The (100) facet of terbium yttrium oxide (TbYO₃) (Pnma, No. 62) (from the bulk band edges) was studied in ML-r2SCAN+U (remark: 4f levels left out), where its ionization energy equals 5.91 eV.
Within ML-r²SCAN, lead tungsten telluride (PbWTe₃) (P1̄, No. 2) is found to have a resistivity ρ at 300 K of 175 uOhm cm.
Within ML-r2SCAN+rVV10, francium cadmium sulfide (Fr₂CdS₄) (C2/m, No. 12) is found to have a predicted VBM–CBM gap of 2.13 eV.
amorphous Sb47Mg32Al21 oxynitride with 30% N was studied in an ML model of a learned potential, where its dens. equals 4.35 g/cm3.